A fitted model's guesses (not simulated directly).

ML-r2SCAN+U+rVV10 run on Rb7TiCu3I3Br12 (space group C2/c) finished: elastic constant (C33) = 25 GPa
ML-r2SCAN with spin–orbit coupling run on SrNi2S4 (space group #11) finished: valence spin splitting = 0.0 meV
ML-r2SCAN with spin–orbit coupling run on SrSnSe2 (space group #15) finished: valence spin splitting = 0.0 meV
ML-r2SCAN+U run on CsBa7Cu4(AsO4)7(SeO4) (space group #6) finished: magnetic moment = 0.00 μB per atom
ML-DFT (r2SCAN) run on Y2Ni4CuP3 (space group #115) finished: Debye temperature = 435 K
ML-r2SCAN+rVV10 run on KMgInBr6 (space group #149) finished: hole mass (in the ab plane) = 5 m_e
ML-DFT (r2SCAN) run on MnAl6In2Co3Ir4 (space group #160) finished: largest spin moment within a sphere = 3.6 μB
ML-DFT (r2SCAN) run on Nb6MoZn (space group #38) finished: reflectance (650 nm) = 66 %
ML-r2SCAN+rVV10 run on ZnCr2ZrSe6 (1 1 0) (space group #74) finished: filled surface states above valence top = 0.19 eV
ML-r2SCAN+rVV10 run on CuZn (110) deposited on CaCO3 (10−14) (remark: this method failed a lab check) finished: work of adhesion (at most twice the metal's surface energy) = 0.5 J/m²
ML-r2SCAN+U run on PbMoO3 (space group #221) finished: mean interband ε2 from 800 to 2500 nm = 8
ML-DFT (r2SCAN) run on YPt8Ga4 (space group #139) finished: highest plasma frequency = 4.3 eV
ML-DFT (r2SCAN) run on La2MnSrN4 (space group #15) finished: lead of parallel spins over the best other order = -11 meV per magnetic atom
ML-r2SCAN+rVV10 run on C7H8Cl4S (space group #4) finished: distance to the next conduction band = 0.0 eV
ML-r2SCAN with spin–orbit coupling run on AgMoO2(PaO4) (space group #185) finished: r2SCAN gap with the coupling = 2.1 eV
ML-r2SCAN+rVV10 run on GeF2 (011) on top of HoNiSb (100) finished: interface dipole = 0.2 eV
ML-DFT (r2SCAN) run on SrCoZn2 (space group #166) finished: rms Fermi velocity = 4.3 ×10⁵ m/s
ML-DFT (r2SCAN) run on Ti2Co2Cu4Pd13 (space group P63mc) finished: volume = 14 Å³ per atom
ML-DFT (r2SCAN) run on Mg4AgSn (space group C2/m) (remark: probably metallic, and in good metals electrons carry most of the heat) finished: minimum lattice thermal conductivity = 0.59 W/(m K)
ML-DFT (r2SCAN) run on manganese monogermanide (MnGe) (space group #123) finished: size of the spin polarisation at Fermi level = 0 %
ML-DFT (r2SCAN) run on Ba2In2NbP5 (space group P1) finished: volume = 27 Å³ per atom
ML-r2SCAN+rVV10 run on Ca3AsSb (space group #14) finished: Debye temperature = 279 K
ML-DFT (r2SCAN) run on Nd2Pt3Si5 (space group #72) finished: interband ε2 (0.5 eV) = 60
ML-DFT (r2SCAN) run on Ba3Pd3Ge2 (space group #189) finished: Debye temperature = 163 K